Properties predicted by machine learning for possibly hypothetical materials.

TlAgC2Cl8 (No. 148)
functional: ML-r2SCAN+U+rVV10
conduction-band effective mass: 1.36 m_0

cubic SiGe(110)/tetragonal CuGaS2(110) interface
functional: ML-r2SCAN+rVV10 with HSE06 band edges
VBO (SiGe relative to CuGaS2): 1.14 eV

Ga2MgIn (No. 88)
functional: ML-r²SCAN
r2SCAN plasma frequency: 6.83 eV

crystalline Hf3ZrN4/amorphous ZrO2
functional: ML-r²SCAN
remark: a learned potential made the glass; this method failed a lab check
eWF: 3.46 eV

C16H12N2O3 (No. 2), (001)-oriented surface, from the bulk band edges
functional: ML-HSE06
E_vac − E_VBM: 5.84 eV

Li2HgSiSe4 (P-42m), (110) surface
functional: ML-r2SCAN+rVV10
surface energy: 0.43 J/m2

Hf2SnO5 (No. 59)
functional: ML-HSE06
predicted band gap E_g: 2.75 eV

CdGa2O4 (cadmium gallate) (No. 74), (031)-oriented surface
functional: an ML model of the study of adsorption in HSE06+D4 (starting from r2SCAN's structures)
OH adsorption energy (HSE06+D4): 1.17 eV

SiZr3O8 (Immm), F on O's site
functional: ML-r2SCAN with HSE06 band edges
remark: further charges may be stable
transition level ε(+/0) measured from the VBM: 4.58 eV

HgZn3S4 (No. 215), interstitial N atom (N_{i})
functional: an ML model of the study of a defect (r2SCAN+rVV10, against HSE06's band edges, with one trapped carrier's self-interaction removed)
remark: further charges may be stable
energy of formation of the defect with the Fermi energy at the gap centre, in the growth limit that favours it: 4.39 eV

MgNi(BO3)2 (No. 148)
functional: ML-r2SCAN+U
conduction-band effective mass: 4.7 m_0

amorphous Ge30.9B4Si1.5O49.7N14
functional: ML-r2SCAN+rVV10
remark: a learned potential made the glass
formation energy per atom: -1.49 eV per atom

graphite contact to 1L-GeS
functional: ML-r2SCAN+rVV10 with HSE06 band edges
remark: this method failed a lab check
E_c − E_F at the interface: 1.55 eV

NbSb2 (niobium diantimonide) (No. 141)
functional: ML-r²SCAN
room-temperature resistivity: 56 μΩ cm

Sn2MnF6 (R3)
functional: ML-r2SCAN+U and HSE06
electronic contribution to the dielectric constant: 2.75

CaPtIrO6 (No. 163)
functional: ML-HSE06, on the structure from r2SCAN+U
electronic contribution to the dielectric constant: 7.62